Machine-learning estimates for known or invented materials (not simulated directly).

## Pt2NiCo (P4/mmm, #123), (110) slab
ML-r2SCAN results
surface energy σ: 2.12 J/m^2

## NaMgPdSb (P4/nmm), (113) surface
ML-PBEsol results
surface energy σ: 0.54 J/m^2